compound; symmetry; method; remark; highest-frequency Γ mode without LO–TO splitting [cm⁻¹]
(CO2)2(SO3); C2; ML-r2SCAN; without LO-TO splitting; 1705
pseudo-scheelite cesium perrhenate; -; ML-r2SCAN; without LO-TO splitting; 1002
monoclinic LiRb6SI5Br5; C2; ML-r2SCAN+rVV10; without LO-TO splitting; 319
orthorhombic BaKI3; Cmcm; ML-r2SCAN+rVV10; without LO-TO splitting; 127
HfRh8; I4/mmm; ML-r2SCAN; without LO-TO splitting; 240
Ca2Ac2O5; P21/c; ML-r2SCANh; without LO-TO splitting; 568
rhombohedral Sc3MnSe6; R3; ML-r2SCAN+rVV10; without LO-TO splitting; 269
monoclinic SrNbSbPbO7; C2/m; ML-r2SCAN; without LO-TO splitting; 797
rhombohedral InScF6; R-3; ML-r2SCAN+rVV10; without LO-TO splitting; 614
triclinic C9H4S4; P1; ML-r2SCAN+rVV10; without LO-TO splitting; 2943
CrSnSbO6; P21/m; ML-r2SCAN+U; without LO-TO splitting; 783
cubic Al2Ac; Fd-3m; ML-r2SCAN; without LO-TO splitting; 285